formula  symmetry  method  electron effective mass m* [m₀]
Rb2Se2O5  Cm, #8  ML-r2SCAN+rVV10  1.83